Neural-network predictions for real and hypothetical materials (not first-principles results)

Within ML-r2SCAN+rVV10, HfSSe (space group Cccm) is found to have a vibrational free energy at 200 K of 8.8 meV atom⁻¹. intermetallic LaScGa2Al2 (space group P-3m1) was studied in ML-r2SCAN meta-GGA, where its Poisson ratio equals 0.211. Within ML-r2SCAN+rVV10, Li2AsPS4 (space group P1) is found to have a centroid of the phonon DOS of 248 1/cm. the Cr3Si/AlP(110) contact was studied in ML-r2SCAN with HSE06 band edges (remark: this method failed a lab check), where its hole Schottky barrier equals 1.66 eV. Within ML-r2SCAN meta-GGA, TmLuFeB6 (space group P-6m2) is found to have a −ε_1/ε_2 at 633 nm of 0.00. RaSeO4 (space group Pmn21) was studied in ML-r2SCAN meta-GGA, where its dE_g/dP equals 45 meV/GPa. Within ML-r2SCAN+U, the strontium manganese gold oxide Sr2MnAuO6 (space group I4/m) is found to have a product of resistivity and electron mean free path along the most favourable axis of 33.5 ×10⁻¹⁶ Ω m². CdSc5Sb3 (space group P63/mcm) was studied in ML-r2SCAN meta-GGA, where its ε′(633 nm) equals 2.6.